Surrogate-model predictions

surrogate r2SCAN+rVV10 gives tetragonal Zr2Ni(110) on hexagonal C(0001) a separation work of 1.45 J/m2.

surrogate r2SCAN+rVV10 gives tetragonal TiAlN2(001) [rock salt (100)] on orthorhombic CaTi2O4(001) a separation work of 2.37 J/m2.

surrogate r2SCAN+rVV10 gives rutile RuO2(110) on monoclinic Lu2SiO5(10-1) (remark: this method failed a lab check: work of separation) a separation work of 1.32 J/m2.

surrogate r2SCAN+rVV10 predicts that tetragonal YSi2(001) on cubic MgAu(100) has a separation work of 2.37 J/m2.

surrogate r2SCAN+rVV10 predicts that P-4m2 Ga2AsP(100) [zincblende (110)] on P21/m Bi2In4S9(001) has a separation work of 1.02 J/m2.

surrogate r2SCAN+rVV10 predicts that bcc Li(100) on tetragonal SnO2(100) (remark: this method failed a lab check: work of separation) has a separation work of 2.51 J/m2.

surrogate r2SCAN+rVV10 predicts that tetragonal CoPt(100) on cubic CsCl(110) (remark: this method failed a lab check: work of separation) has a separation work of 0.71 J/m2.

surrogate r2SCAN+rVV10 predicts that F-43m BeTe(110) on Ia-3 La2O3(110) has a separation work of 1.73 J/m2.